# ML estimates

SnTa2O6 (C2/c), N on O's site, in the growth that favours it most
functional: ML-r2SCAN with HSE06 band edges
remark: further charges may be stable
defect formation energy at mid-gap: 1.4 eV

ML gallium selenide/dicalcium nitride
functional: ML-r2SCAN+rVV10 with HSE06 band edges
remark: this method failed a lab check
barrier height ΦBn: 0.6 eV

Cs2CoPo2 (Ibam, no. 72)
functional: ML-r2SCAN+rVV10
conduction-band effective mass: 7 m_e

TlScS2 (P63/mmc, no. 194), (0001)-oriented surface, from the bulk band edges
functional: ML-r2SCAN+rVV10
E_vac − E_VBM: 3.8 eV